Values estimated by a neural network for known or invented materials:

| Compound | Space group | Method | Hole effective mass in the ab plane [mₑ] |
|---|---|---|---|
| AgBe2InO4 | I-42m | ML-DFT-r2SCAN | 2.1 |
| AsAuBa<sub>2</sub> | R3m | ML-DFT-r2SCAN | 4 |
| Cl<sub>2</sub>ReSb | P3m1 | ML-r2SCAN+rVV10 | 2.2 |
| F<sub>2</sub>MgSr<sub>2</sub>Te<sub>2</sub> | P-4m2 | ML-r2SCAN+rVV10 | 0.6 |
| AsSScZn | R-3m | ML-DFT-r2SCAN | 0.3 |
| Br<sub>22</sub>GaK<sub>6</sub>ScTl<sub>12</sub> | R-3 | ML-r2SCAN+rVV10 | 2.8 |
| FLaS | P-6m2 | ML-DFT-r2SCAN | 1.4 |
| Ag<sub>3</sub>Cs<sub>2</sub>P<sub>2</sub>Rb | R-3m | ML-r2SCAN+rVV10 | 0.9 |
| BaCl<sub>6</sub>NaTb | P-31c | ML-r2SCAN+rVV10 | 11 |
| Ba<sub>3</sub>GaO<sub>7</sub>P | P6<sub>3</sub>mc | ML-DFT-r2SCAN | 3.0 |
| ClO<sub>4</sub>SSc | P31c | ML-DFT-r2SCAN | 6 |
| O<sub>24</sub>P<sub>6</sub>PbTi<sub>4</sub> | R-3 | ML-r2SCAN+U | 11 |
| AlCsGeS<sub>4</sub> | I-4 | ML-r2SCAN+rVV10 | 2.9 |
| BaHO<sub>2</sub>Sm | P3<sub>2</sub>21 | ML-DFT-r2SCAN | 3 |
| MgCo4O9 | P4/n | ML-r2SCAN+U | 7 |
| CoCsHP | P6<sub>3</sub>mc | ML-DFT-r2SCAN | 2.1 |
| FeS<sub>3</sub>Sc | P6<sub>3</sub>/mmc | ML-r2SCAN+U | 1.0 |
| Ag<sub>4</sub>HfTe<sub>4</sub> | I-42m | ML-r2SCAN+rVV10 | 0.9 |
| Cl<sub>5</sub>CoRb<sub>3</sub> | I4/mcm | ML-r2SCAN+U+rVV10 | 7 |
| Rb2KSbS4 | I-42m | ML-r2SCAN+rVV10 | 2.6 |
| HfN<sub>2</sub>Na<sub>2</sub>O<sub>2</sub>Zr | P4/mmm | ML-DFT-r2SCAN | 0.29 |
| Ni<sub>2</sub>O<sub>4</sub>Si | P4<sub>1</sub>22 | ML-r2SCAN+U | 5 |
| Co<sub>2</sub>Fe<sub>4</sub>Mg<sub>2</sub>Na<sub>3</sub>O<sub>11</sub> | P3m1 | ML-r2SCAN+U | 4 |
| La4Ti3Si6Bi6O33 | R32 | ML-DFT-r2SCAN | 6 |
| Br<sub>3</sub>Rb<sub>2</sub>Tl | P-3m1 | ML-r2SCAN+rVV10 | 3.1 |
| Br<sub>6</sub>Cs<sub>3</sub>HfI | P4/mbm | ML-r2SCAN+rVV10 | 3 |
| CaF<sub>6</sub>Nb | P312 | ML-DFT-r2SCAN | 33 |
| CeHN | P6<sub>3</sub>/mmc | ML-DFT-r2SCAN | 1.3 |
| MgO<sub>8</sub>Ru<sub>2</sub>Sr | P-3m1 | ML-DFT-r2SCAN | 7 |
| BaCaS<sub>8</sub>Se<sub>2</sub> | R-3 | ML-r2SCAN+U | 1.3 |
| LiLuS<sub>2</sub> | R-3m | ML-r2SCAN+rVV10 | 1.7 |
| Ni4Nb2O9 | P-3c1 | ML-r2SCAN+U | 6 |